According to ML-r2SCAN+rVV10, amorphous Si89C4H7 (at.%, mass density 2.279 g cm⁻³) (remark: a learned potential made the glass) has an elastic modulus (E) of 112 GPa. At the ML-r2SCAN+rVV10 level, amorphous Si0.53B0.47O0.901N0.576 (remark: a learned potential made the glass) shows an elastic modulus (E) of 91 GPa. At the ML-r2SCAN+rVV10 level, amorphous (SiO2)0.7(ZrO2)0.3 (remark: a learned potential made the glass) shows an elastic modulus (E) of 71 GPa. According to ML-r2SCAN+rVV10, amorphous (SnO2)0.729(P2O5)0.105(GeO2)0.166 (remark: a learned potential made the glass) has an elastic modulus (E) of 91 GPa. At the ML-r2SCAN level, Fe74Nb14B12 glass (remark: a learned potential made the glass; the modulus is about 15% above a fully relaxed glass's) shows an elastic modulus (E) of 151 GPa. At the ML-r2SCAN+rVV10 level, amorphous Hf90H10 (at.%, mass density 2.372 g cm⁻³) (remark: a learned potential made the glass) shows an elastic modulus (E) of 96 GPa. At the ML-r2SCAN+rVV10 level, amorphous (Ta2O5)0.613(TeO2)0.258(HfO2)0.129 (remark: a learned potential made the glass) shows an elastic modulus (E) of 87 GPa. At the ML-r2SCAN+rVV10 level, amorphous (Ga2O3)0.37(GeO2)0.63 (remark: a learned potential made the glass) shows an elastic modulus (E) of 83 GPa. According to ML-r2SCAN+rVV10, amorphous Bi33Zr33S34 (remark: a learned potential made the glass) has an elastic modulus (E) of 52.5 GPa. At the ML-r2SCAN+rVV10 level, amorphous Ge42Te48Se10 (remark: a learned potential made the glass) shows an elastic modulus (E) of 25.4 GPa. According to ML-r2SCAN, amorphous N49Cu23Ta28 (remark: a learned potential made the glass; the modulus is about 15% above a fully relaxed glass's) has an elastic modulus (E) of 125 GPa. At the ML-r2SCAN+rVV10 level, amorphous Nb86Al14 oxide (remark: a learned potential made the glass) shows an elastic modulus (E) of 68 GPa. According to ML-r2SCAN, amorphous Fe57B23Ni20 (remark: a learned potential made the glass; the modulus is about 15% above a fully relaxed glass's) has an elastic modulus (E) of 171 GPa. According to ML-r2SCAN+rVV10, amorphous Si0.57Mg0.32La0.11O0.65N0.65 (remark: a learned potential made the glass) has an elastic modulus (E) of 139 GPa. According to ML-r2SCAN+rVV10, amorphous Ga67Zn21B6In6 oxide (remark: a learned potential made the glass) has an elastic modulus (E) of 104 GPa. At the ML-r2SCAN+rVV10 level, amorphous La83Sr17 oxide (remark: a learned potential made the glass) shows an elastic modulus (E) of 69 GPa. At the ML-r2SCAN+rVV10 level, amorphous In16As16Te68 (remark: a learned potential made the glass) shows an elastic modulus (E) of 21.5 GPa. According to ML-r2SCAN+rVV10, amorphous Si32As47Se21 (remark: a learned potential made the glass) has an elastic modulus (E) of 32.5 GPa. According to ML-r2SCAN+rVV10, amorphous (SiO2)0.773(La2O3)0.123(Nb2O5)0.104 (remark: a learned potential made the glass) has an elastic modulus (E) of 65 GPa. At the ML-r2SCAN+rVV10 level, amorphous Si56Mg21Co14Al9 oxynitride with 38% N (remark: a learned potential made the glass) shows an elastic modulus (E) of 139 GPa. At the ML-r2SCAN level, Co85Y15 glass (remark: a learned potential made the glass; the modulus is about 15% above a fully relaxed glass's) shows an elastic modulus (E) of 112 GPa. According to ML-r2SCAN+rVV10, amorphous (SiO2)0.773(Nb2O5)0.227 (remark: a learned potential made the glass) has an elastic modulus (E) of 58 GPa. At the ML-r2SCAN+rVV10 level, amorphous In64W19Ge17 oxide (remark: a learned potential made the glass) shows an elastic modulus (E) of 85 GPa. At the ML-r2SCAN+rVV10 level, amorphous Ge15Te33S52 (remark: a learned potential made the glass) shows an elastic modulus (E) of 16.2 GPa. According to ML-r2SCAN+rVV10, amorphous (Y2O3)0.306(Nb2O5)0.306(HfO2)0.274(ZrO2)0.113 (remark: a learned potential made the glass) has an elastic modulus (E) of 109 GPa. According to ML-r2SCAN+rVV10, amorphous Si30C35N12H23 (at.%, mass density 2.168 g cm⁻³) (remark: a learned potential made the glass) has an elastic modulus (E) of 141 GPa. At the ML-r2SCAN+rVV10 level, amorphous Ta55Bi28Te17 oxide (remark: a learned potential made the glass) shows an elastic modulus (E) of 68 GPa. According to ML-r2SCAN+rVV10, amorphous Al17Ge30Se53 (remark: a learned potential made the glass) has an elastic modulus (E) of 34.2 GPa. At the ML-r2SCAN+rVV10 level, amorphous (HfO2)0.595(B2O3)0.19(SiO2)0.214 (remark: a learned potential made the glass) shows an elastic modulus (E) of 94 GPa. At the ML-r2SCAN+rVV10 level, amorphous (SiO2)0.67(MgO)0.3(HfO2)0.03 (remark: a learned potential made the glass) shows an elastic modulus (E) of 82 GPa. According to ML-r2SCAN+rVV10, amorphous Sb24Te25Se32S19 (remark: a learned potential made the glass) has an elastic modulus (E) of 19.2 GPa. According to ML-r2SCAN+rVV10, amorphous (SiO2)0.544(B2O3)0.266(ZrO2)0.19 (remark: a learned potential made the glass) has an elastic modulus (E) of 49.7 GPa.